These calculated values have been blurred a little, so none is exact

| Crystal | Symmetry | Case | Functional | Remark | Result |
|---|---|---|---|---|---|
| Al | Fm-3m | Ag migration by the vacancy mechanism, fcc, on Al's site, paired with a vacancy of Al | approximate r²SCAN | - | 3D migration barrier 1.02 eV |
| MgO | - | vacancy-assisted diffusion of substitutional fluorine on oxygen sites, +3 charge state | approximate r²SCAN | The guest and the vacancy have formal charges of one sign, so they may repel, and be kept together only by the definition | 3D migration barrier 1.86 eV |
| 3C-SiC | - | vacancy-assisted diffusion of substitutional selenium on silicon sites, neutral, unpaired electrons: 2 | approximate r²SCAN | In r2SCAN the search met a form with two or more host atoms on other elements' sites, 1.6 eV under the path's top | 3D migration barrier 4.86 eV |
| LaAlO3 | R-3c | Si migration by the interstitial mechanism, rhombohedral, charge 0 | approximate r²SCAN | r2SCAN's barrier changed by -0.34 eV from the smaller supercell to the larger, so it may not be converged in the cell's size | 3D migration barrier 1.14 eV |
| diamond-cubic C | - | antimony diffusing interstitially, +1 charge state, unpaired electrons: 2 | approximate r²SCAN | The final single points moved r2SCAN's barrier by +0.16 eV, so it depends on the k-points, or on which electronic state a run finds; If the spin changes on the way, to 0 unpaired electrons, the barrier in r2SCAN could be as low as 5.20 eV; If the spin changes on the way, to 0 unpaired electrons, the barrier in HSE06 could be as low as 5.27 eV | 3D migration barrier 6.3 eV |
| ZnTe | F-43m | Pt migration by the interstitial mechanism, zinc-blende, charge 0 | approximate r²SCAN | - | 3D migration barrier 0.43 eV |
| rhombohedral LiTaO₃ | - | platinum diffusing interstitially, neutral | approximate HSE | - | migration energy (Em) parallel to [2 1 1] 0.76 eV |
| HfSiO4 | I41/amd | B migration by the interstitial mechanism, zircon-type, charge -1 | approximate r²SCAN | - | migration energy (Em) parallel to [0 1 0] 1.52 eV |
| ordered crystalline InGaZnO₄ | - | germanium diffusing interstitially, +2 charge state | approximate HSE | - | migration energy (Em) parallel to [0 1 0] 1.95 eV |
| HfO2 | P21/c | vanadium migration by the interstitial mechanism, monoclinic, charge +2, unpaired electrons: 3 | approximate HSE | - | migration energy (Em) parallel to [1 0 1] 2.73 eV |
| bixbyite In₂O₃ | - | arsenic diffusing interstitially, +3 charge state | approximate r²SCAN | - | 3D migration barrier 1.8 eV |
| bulk 2H-WSe₂ | - | zinc diffusing interstitially, +2 charge state | approximate r²SCAN | - | (0 0 1) in-plane migration barrier 0.09 eV |
| BeO | P63mc | Ar migration by the interstitial mechanism, wurtzite, charge 0 | approximate HSE | - | 3D migration barrier 1.2 eV |
| ZnSe | - | vacancy-assisted diffusion of substitutional beryllium on zinc sites, -2 charge state | approximate r²SCAN | - | 3D migration barrier 1.6 eV |
| ZnO | - | ruthenium diffusing interstitially, +2 charge state | approximate HSE | At the highest saddle the closed shell isn't the lowest electronic state; If the spin changes on the way, to 4 unpaired electrons, the barrier in r2SCAN in the smaller cell could be as low as 1.13 eV; If the spin changes on the way, to 2 unpaired electrons, the barrier in r2SCAN could be as low as 1.01 eV; If the spin changes on the way, to 2 unpaired electrons, the barrier in HSE06 could be as low as 1.35 eV | (0 0 1) in-plane migration barrier 1.89 eV |
| β-Ga₂O₃ | - | tin diffusing interstitially, +2 charge state | approximate r²SCAN | - | migration energy (Em) parallel to [0 1 0] 1.12 eV |
| zinc-blende ZnS | - | indium diffusing interstitially, +3 charge state | approximate HSE | In r2SCAN a form with the displaced host atom further from the guest, or the host further rearranged, lies up to 0.3 eV below the lowest compact form | 3D migration barrier 1.68 eV |
| corundum Al₂O₃ | - | nickel diffusing interstitially, neutral | approximate r²SCAN | - | 3D migration barrier 1.85 eV |
| cuprite Cu₂O | - | nitrogen diffusing interstitially, -1 charge state | approximate HSE | At the lowest form the closed shell isn't the lowest electronic state; In HSE06 the form with 2 unpaired electrons is 0.26 eV lower, and its own barrier is 1.32 eV | 3D migration barrier 1.21 eV |
| fluorite-type CoSi₂ | - | vacancy-assisted diffusion of substitutional palladium on cobalt sites | approximate r²SCAN | - | 3D migration barrier 2.9 eV |
| Ir | - | vacancy-assisted diffusion of substitutional chromium on iridium sites | approximate r²SCAN | - | 3D migration barrier 2.47 eV |
| tetragonal SrTiO₃ | - | chromium diffusing interstitially, +2 charge state, unpaired electrons: 4 | approximate r²SCAN | The search reached its limit of time before it had tried every likely hop, so a lower path is likelier than usual; The lowest form's or the saddle's largest moves, in the smaller cell and then in HSE06, add up to over 0.8 Å, so HSE06's value is less sure | 3D migration barrier 1.23 eV |
| Ag | - | helium diffusing interstitially | approximate r²SCAN | - | 3D migration barrier 0.38 eV |